Properties predicted by machine learning for real and hypothetical materials

P4/mmm BaNb4O6(001) on Fd-3m Ge(111) by ML-r2SCAN+rVV10 with HSE06 band edges (remark: this method failed a lab check) → ΦBn 0.76 eV
Cs3La2YO6 (space group C2/m) by ML-HSE06 → estimated energy band gap 4.08 eV
amorphous Zn56Ta24Mg20 oxide by ML-r2SCAN+rVV10 (remark: a learned potential made the glass) → ρ 6.19 g/cc
La₂Pt₃AgGe₄ (space group P-4m2) by ML-r²SCAN → bulk modulus K 126 GPa
amorphous SiO₂–HfO₂ dielectric stack whose Dy–Y–O interlayer contains 3.6×10¹⁴ cations per square centimetre (50% Dy and 50% Y) by ML-r²SCAN (remark: a learned potential made the glass; this method failed a lab check; the HfO2 is largely crystalline) → Vt shift -0.390 V
ZnO(11-20)/V₃Sn(100) interface by ML-r2SCAN+rVV10 (remark: this method failed a lab check) → work of separation 3.08 J/m2
Sc3In4Te (space group P-6m2), (10-12) surface by ML-r²SCAN → surface energy σ 0.78 J/m2
KGdGeS₄ (space group P2₁), Va(S) defect by ML-r2SCAN+rVV10 with HSE06 band edges (remark: further charges may be stable) → ε(-1/0) − Ev 2.88 eV
amorphous Ta75Te25 oxide by ML-r2SCAN+rVV10 (remark: a learned potential made the glass) → modulus of elasticity 79 GPa
Al2Si2O7 (space group P43212) by ML-r²SCAN (remark: without LO-TO splitting) → top zone-centre optical mode 1161 cm-1
TlGeO₃ (space group Pm-3m) by ML-r²SCAN → estimated energy band gap 0.00 eV
TiP₂O₇ (titanium pyrophosphate) (space group P6₃/m), (10-10) surface, from the bulk band edges by ML-r²SCAN → IP 10.19 eV
CdBeTe₂ (space group I-42d) by ML-r²SCAN → r2SCAN high-frequency relative permittivity 7.34
MgSiN₂ (magnesium silicon nitride) (space group Pna2₁), Yb(Mg) defect by ML-r2SCAN with HSE06 band edges (remark: further charges may be stable) → ε(0/+1) − Ev 2.85 eV
LaScO₃/SrₓPb₁₋ₓHfO₃ (x = 0.5) heterostructure (substrate: LaScO₃(001)) by an ML model of a dielectric-dependent hybrid + SOC (remark: this method failed a lab check) → electron barrier from LaScO₃ into Sr₀.₅Pb₀.₅HfO₃ -1.30 eV
Sb(0001)/YTaO₄(010) stack by ML-r2SCAN+rVV10 (remark: this method failed a lab check) → work of separation 0.30 J/m2
CrAs2O6 (space group C2/m), at 300 K by ML-r²SCAN → κ_lat without phonon-isotope scattering 23.1 W m-1 K-1
Zn₂Cd₂Ga₈Te₃Se₂ (space group R3m), vanadium replacing Cd by ML-r2SCAN+rVV10 with HSE06 band edges (remark: further charges may be stable) → ε(0/+1) − Ev 0.22 eV
Na₃V₂FeO₆ (space group C2/m) by ML-r2SCAN+U → mh 5.9 mₑ
single-layer SnO in contact with NiAl(110) by ML-r2SCAN+rVV10 with HSE06 band edges (remark: this method failed a lab check) → ΦBn 1.41 eV
film of YRh₂ on SiGe(001) by ML-r²SCAN → energy per unit interface area -0.42 J/m2
VRbPS (space group Imm2) by ML-r²SCAN → bulk modulus K 31.5 GPa
Y2GeO5 (space group P21/c), (102) surface, from the bulk band edges by ML-r²SCAN → IP 6.91 eV
(11-24)-oriented WSb surface (space group P6₃/mmc) by ML-r2SCAN+rVV10 → electron work function 4.53 eV